According to ML-r2SCAN+U, Ba2ZnS3O9 [P-1] has a theoretical density of 4.2 g/cm^3. According to ML-r2SCAN+rVV10, CdCaTe2 [R-3m] (300 K) has a 50% thermal conductivity accumulation frequency of 42 cm^-1.